Estimates, from a fitted model

For each compound: ML-estimated bulk modulus B [GPa]; ML-estimated heat conductivity [W/(cm K)]; ML-estimated Debye temperature [K]
SrZn(SiO3)2: 100, 0.0288, 510
CeB2: 140, 0.318, 550
Al9Pd2 [Pc]: 100, 0.410, 440
Al3V3Fe4O18: 120, 0.0393, 550
ZrGe2Pd2: 140, 0.223, 280
SbP [#160]: 45, 0.097, 260
YSn7Sb2: 52, 0.130, 200
EuBi2: 43, 0.085, 140
PbBiO2Cl0.2F0.8: 51, 0.0076, 190
SbSe2: 30, 0.0135, 170
TmAsPt: 130, 0.058, 250
Zn2CO4: 100, 0.0251, 400
SiSn0.2Ge0.8: 79, 0.193, 420
Sb2Se2.98S0.02: 30, 0.0091, 170
SnSeO4: 32, 0.0315, 260
Ca2BF7: 52, 0.0231, 390